Machine-learning estimates, not calculations

[estimated HSE06] β-Si3N4, Sn-on-Si substitution and Nb at a site normally held by Si side by side: binding energy when E_F lies at the conduction band's bottom = -0.39 eV
[ML-HSE06] wurtzite BeO, extra, interstitial hydrogen atom next to a Ni_i interstitial: binding energy (positive if they attract) (H_i(+1) + Ni_i(+2) → H_i–Ni_i(+3)) = -1.59 eV